{"compound": "Li3NaAg2H6", "space_group": "C2", "method": "ML-r2SCAN+rVV10", "mh [m_e]": 0.73}
{"compound": "non-crystalline 59Al2O3·12La2O3·22.2SiO2·6.8TiO2", "method": "ML-hybrid DFT (HSE06)", "remark": "a learned potential made the glass", "estimated Eg (with band tails) [eV]": 4.90}
{"compound": "fcc aluminium", "system": "dilute-limit Ba incorporation", "method": "ML-DFT (r2SCAN)", "solution energy relative to the elemental solute [eV]": 3.25}
{"compound": "I41/amd HfSiO4(101) on Cmcm BaPdS2(110)", "method": "ML-r2SCAN+rVV10 with HSE06 band edges", "hole barrier from HfSiO4 into BaPdS2 [eV]": -2.80}
{"compound": "Sc3RuC4/Ga2AsSb(110)", "method": "ML-DFT (r2SCAN)", "interfacial energy [J/m2]": -0.05}
{"compound": "(010) NbGaSi surface", "space_group": "Cmcm", "method": "ML-RPBE", "H adsorption energy (RPBE) [eV]": 0.04}
{"compound": "GeS3", "space_group": "Cc", "method": "ML-r2SCAN+rVV10 and HSE06", "static dielectric constant": 6.17}
{"compound": "In2RhIrO6", "space_group": "C2/m", "system": "temperature: 300", "method": "ML-DFT (r2SCAN)", "average lattice thermal conductivity κL at 300 K without isotope scattering (Boltzmann transport equation, r2SCAN) [W m⁻¹ K⁻¹]": 18.9}
{"compound": "TiAl(101)/zircon-type ZrSiO4(101) stack", "method": "ML-r2SCAN+rVV10 with HSE06 band edges", "Schottky barrier Φn [eV]": 2.05}
{"compound": "non-crystalline Si0.85Ca0.09P0.06O0.546N0.929", "method": "ML-r2SCAN+rVV10", "remark": "a learned potential made the glass", "density [g/cc]": 2.85}
{"compound": "SrIn2As", "space_group": "Amm2", "method": "ML-r2SCAN+rVV10", "estimated VBM–CBM gap [eV]": 0.00}
{"compound": "CdGaAlSnP4", "space_group": "I-4", "system": "(102) surface", "method": "ML-DFT (r2SCAN)", "ionization potential (IP) [eV]": 5.55}
{"compound": "FeCr2O4 (ferrous chromite)", "space_group": "P-1", "method": "ML-r2SCAN+U and HSE06", "optical dielectric constant": 5.19}
{"compound": "non-crystalline 52SiO2·48ZnO", "method": "ML-r2SCAN with HSE06's shift", "remark": "a learned potential made the glass; this method failed a lab check", "estimated optical gap E_opt from Tauc extrapolation [eV]": 4.16}
{"compound": "(114) LaPd2Zn5 surface", "space_group": "Immm", "method": "ML-DFT (r2SCAN)", "γ_surf [J/m2]": 1.06}
{"compound": "amorphous Hf13Ge4Se83", "method": "ML-r2SCAN+rVV10", "remark": "a learned potential made the glass", "E [GPa]": 17.9}